Q: What does ML-r²SCAN+rVV10 give for the (001) surface of Sc3HfO (space group P4/mmm)?
A: The work function Φ is 3.17 eV.